Ge channel with a PrDyO4 dielectric by ML-r²SCAN with hybrid band edges (remark: a learned potential made the glass; this method failed a lab check; 4f levels left out) => electron barrier 2.7 eV
4H-SiC channel with a Dy0.6Sm0.4O1.5 dielectric by ML-r²SCAN with hybrid band edges (remark: a learned potential made the glass; this method failed a lab check; 4f levels left out) => electron barrier -0.3 eV
1L-MoS2 channel with an Y0.7Zr0.3O1.65 dielectric by ML-r²SCAN with hybrid band edges (remark: a learned potential made the glass; this method failed a lab check) => electron barrier 3.3 eV
amorphous B0.6Si0.4O1.24N0.31 on monolayer WS2 by ML-r²SCAN with hybrid band edges (remark: a learned potential made the glass; this method failed a lab check) => electron barrier 2.8 eV
3C-SiC channel with a Si0.8Sr0.2O1.8 dielectric by ML-r²SCAN with hybrid band edges (remark: a learned potential made the glass; this method failed a lab check) => electron barrier 3.4 eV
1L-MoTe2 channel with an AlO1.09N0.27 dielectric by ML-r²SCAN with hybrid band edges (remark: a learned potential made the glass; this method failed a lab check) => electron barrier 1.3 eV
1L-WSe2 channel with a B2Sn2O7 dielectric by ML-r²SCAN with hybrid band edges (remark: a learned potential made the glass; this method failed a lab check) => electron barrier -0.9 eV
amorphous Pb0.6Ta0.4O2.2 on 4H-SiC by ML-r²SCAN with hybrid band edges (remark: a learned potential made the glass; this method failed a lab check) => electron barrier -0.2 eV
4H-SiC channel with an In2Ge2O7 dielectric by ML-r²SCAN with hybrid band edges (remark: a learned potential made the glass; this method failed a lab check) => electron barrier -1.6 eV
Ga2AsP channel with a Si0.7Zr0.3O1.45N0.36 dielectric by ML-r²SCAN with hybrid band edges (remark: a learned potential made the glass; this method failed a lab check) => electron barrier 2.1 eV
InAlAs2 channel with a B0.7Al0.3O1.5 dielectric by ML-r²SCAN with hybrid band edges (remark: a learned potential made the glass; this method failed a lab check) => electron barrier 3.4 eV
Si channel with an Y0.9In0.1O1.5 dielectric by ML-r²SCAN with hybrid band edges (remark: a learned potential made the glass; this method failed a lab check) => electron barrier 1.2 eV